ML estimates for real and hypothetical materials (not first-principles results).

ML-r²SCAN+rVV10 with HSE06 band edges run on BaCO₃(101) contacted by Ti₃AlN(100) (remark: this method failed a lab check) finished: Schottky barrier to the conduction band = 1.6 eV